Predictions of a model fitted to DFT for materials that may not exist (not simulated directly)

crystalline Be on amorphous HfSiO4 with 7 O/nm² between them | ML-r2SCAN meta-GGA (remark: a learned potential made the glass; this method failed a lab check) | effective work function: 3.9 eV
Ni3Ru/a-ZrO2, interfacial oxygen 4.5 nm⁻² | ML-r2SCAN meta-GGA (remark: a learned potential made the glass; this method failed a lab check) | effective work function: 5.0 eV
Sn3Cr/a-SiO2 | ML-r2SCAN meta-GGA (remark: a learned potential made the glass; this method failed a lab check) | effective work function: 4.2 eV
crystalline Ta3Zr/a-Al2O3 | ML-r2SCAN meta-GGA (remark: a learned potential made the glass; this method failed a lab check) | effective work function: 3.8 eV
largely disordered HfRu on amorphous ZrO2 | ML-r2SCAN meta-GGA (remark: a learned potential made the glass; this method failed a lab check) | effective work function: 3.7 eV
crystalline YZrC2/a-ZrO2 | ML-r2SCAN meta-GGA (remark: a learned potential made the glass; this method failed a lab check) | effective work function: 3.6 eV
Hf3V/a-ZrO2 | ML-r2SCAN meta-GGA (remark: a learned potential made the glass; this method failed a lab check) | effective work function: 3.7 eV
Ir3Rh/a-HfO2, interfacial oxygen 2 nm⁻² | ML-r2SCAN meta-GGA (remark: a learned potential made the glass; this method failed a lab check) | effective work function: 5.1 eV